Estimates from a network trained on simulations for known or invented materials (not simulated directly):

- Mn3CdWO8 (Pccn): ML-DFT-HSE06 predicted electronic band gap 2.2 eV